ML estimates for materials that may not exist (not simulated directly)

With ML-RPBE, we obtain for the (131) HfTh7Ge9 surface [Fmm2, no. 42] a RPBE adsorption energy of COOH of -1.64 eV. Calculations on the (210) surface of PaV4Ni2Ir9Rh6 [Pm] with an ML model of the study of adsorption in HSE06+D4 (starting from r2SCAN's structures) yield a H* adsorption energy ΔE_ads (hybrid DFT, HSE06+D4) of -1.08 eV. With an ML model of the study of adsorption in HSE06+D4 (starting from r2SCAN's structures), we obtain for the (110) Ni5GeB surface [P4/mmm, no. 123] an O* adsorption energy ΔE_ads (hybrid DFT, HSE06+D4) of -0.40 eV. With an ML model of the study of adsorption in HSE06+D4 (starting from r2SCAN's structures), we obtain for the (110) surface of NbAu6Zn [P4/mmm] a S* adsorption energy ΔE_ads (hybrid DFT, HSE06+D4) of -1.71 eV. Calculations on the (001) HfZr4N4 surface [I4/m, no. 87] with ML-RPBE yield a RPBE-calculated hydrogen adsorption energy ΔE_H* of -0.51 eV. Calculations on the (310) Sc5NiTe4 surface [I4/m, no. 87] with ML-DFT (r2SCAN) yield an E_ad of C using r²SCAN of 1.83 eV. With an ML model of the study of adsorption in HSE06+D4 (starting from r2SCAN's structures), we obtain for the (031) GeMg2Si6 surface [Immm, no. 71] a HSE06-D4 adsorption energy of CO of -0.97 eV. Calculations on the (100) TaCuGe2 surface [P4/nmm, no. 129] with ML-DFT (r2SCAN) yield an E_ad of F using r²SCAN of -1.93 eV. Calculations on the (100) KScSiO4 surface [Pnma, no. 62] with ML-RPBE yield a RPBE-calculated nitrogen adsorption energy ΔE_N* of 2.62 eV. Calculations on the (010) Ga5As3Se3 surface [Pmm2, no. 25] with an ML model of the study of adsorption in HSE06 (starting from r2SCAN's structures) yield a CO adsorption energy (HSE06) of -0.26 eV. With an ML model of the study of adsorption in HSE06 (starting from r2SCAN+rVV10's structures), we obtain for the (0001) Mn5Si3 surface [P6_3/mcm, no. 193] a HSE06 adsorption energy of S of -2.04 eV. Calculations on the (30-32) CaCuAl surface [P-62m, no. 189] with ML-RPBE yield a RPBE adsorption energy of COOH of -1.55 eV. With ML-RPBE, we obtain for the (031) K2Tl4SnS8 surface [Cmmm, no. 65] a RPBE adsorption energy of CO of -0.13 eV. With ML-RPBE, we obtain for the (11-21) Pd6BP2 surface [P-6, no. 174] a RPBE-calculated oxygen adsorption energy ΔE_O* of -0.14 eV. With ML-RPBE, we obtain for the (210) FeB-type ZrGe surface a RPBE-calculated hydrogen adsorption energy ΔE_H* of 0.02 eV. With an ML model of the study of adsorption in HSE06 (starting from r2SCAN's structures), we obtain for the (0001) surface of V3Si [P63/mmc] a HSE06 adsorption energy of H of -1.29 eV.